Machine-learning estimates, not calculations

With estimated HSE06, we obtain for Ti on Si's site next to vanadium (V, which isn't a vacancy) on C's site in 4H-SiC (P63mc) an association energy (energy cost of separating the pair) for EF at the VBM of 0.78 eV.
Calculations on the (F_{i} + Nb_{Hf}) complex in m-HfO2 with estimated HSE06 (remark: shallow levels aren't counted) yield a transition level ε(-1/0) measured down from the CBM of 1.72 eV.
With ML-estimated HSE06, we obtain for the (H_{i} + Be_{Al}) complex in sapphire (Al2O3) (remark: shallow levels aren't counted) a transition level ε(-2/0) measured from the VBM of 6.25 eV.